Machine-learning estimates, not calculations

Within ML-HSE06, Be on Hf's site next to interstitial Fe in monoclinic HfO2 is found to have a fixed-charge binding energy for Be_Hf(-2) + Fe_i(+2) → Be_Hf–Fe_i(0) of 2.74 eV.